monoclinic Y₂SeSCl₂ (P2/c)
functional: ML-r2SCAN+D4
bulk elastic modulus: 36.4 GPa

tetragonal Na₃ZnCdSn₄As (P4₁)
functional: ML-r2SCAN+rVV10
bulk elastic modulus: 36.9 GPa